Surrogate-model predictions

## cubic TbMg(111)/tetragonal MnIr(112) interface
ML-predicted r²SCAN+rVV10 results
work of separation: 3.4 J/m²